Estimated by a model fitted to DFT

| crystal | functional | remark | W_sep [J/m2] |
|---|---|---|---|
| Pm-3m VIr3(100) on Pm-3m LiTl(100) | ML-predicted r2SCAN+rVV10 | - | 2.93 |
| tetragonal Pt3Ge(112)/tetragonal Ga2AsP(112) [zincblende (110)] interface | ML-predicted r2SCAN+rVV10 | this method failed a lab check: work of separation | 2.02 |